# Approximate values from a learned model for real and hypothetical materials (not calculations)

We ran ML-r2SCAN+rVV10 with HSE06 band edges on monoclinic HfZrO4(001) [ferroelectric hafnia (100)] on a LaP(100) substrate and found that its valence band offset ΔE_v (positive if lower in the substrate) is -3.80 eV.
When Pnma SnSe(100) on Pm-3m BaSnO3(100) is calculated with ML-r2SCAN+rVV10 with HSE06 band edges, the valence band offset ΔE_v (positive if lower in the substrate) is 2.45 eV.